Formula  Symmetry  Functional  Estimated bandgap energy [eV]
tetragonal Ta4Nb4Au  I4/mmm  ML-HSE06  0.00
orthorhombic Ca3YTe4  Cmmm  ML-HSE06  0.00
triclinic Y4Mo2O11(O2)  P1  ML-HSE06  3.18
monoclinic TiTa2O7  C2/m  ML-DD-RSH-CAM with spin-orbit coupling  4.68
CaCdCl4  C2/m  ML-HSE06  5.27
tetragonal Cs3PaSe8  I-42m  ML-HSE06  2.23
triclinic Cs5Ag5ZnAs4  P1  ML-HSE06  1.91
rhombohedral Sc2Ge2O7 (scandium pyrogermanate)  R3m  ML-HSE06  5.68
triclinic NiMn3Mo2(PO4)6  P1  ML-HSE06  1.20
IrSi6H16  P-1  ML-HSE06  2.60
tetragonal SrPd2F11  I4/mcm  ML-HSE06  0.00
tetragonal Ba4SnTe5  I4  ML-HSE06  2.24
orthorhombic SrZrTeS2  Pnma  ML-GW (G0W0 from r²SCAN)  1.38
dolomite-type BaSn(BO3)2  -  ML-HSE06  5.69
triclinic Sr7Hf2P2O16  P-1  ML-HSE06  5.86
monoclinic C8H9N3  P21/c  ML-GW (G0W0 from r²SCAN)  5.29
orthorhombic KLiBeCl4  Pmm2  ML-HSE06  6.93
orthorhombic CsGaSb4  Pnma  ML-HSE06  0.75
AgHgGaTe3  Cc  ML-G0W0 with spin-orbit coupling  0.54
monoclinic Gd2W2O9  P21/c  ML-HSE06  4.60
NbO-type rhenium mononitride  -  ML-HSE06  0.00
monoclinic Ca5Zr2TaBr16  Cm  ML-HSEsol  1.19
monoclinic Ba2SiS4 (barium thiosilicate)  P21/m  ML-GW (G0W0 from HSE06)  5.19
orthorhombic Y3Lu9Bi4S24  Cmc21  ML-HSE06  2.32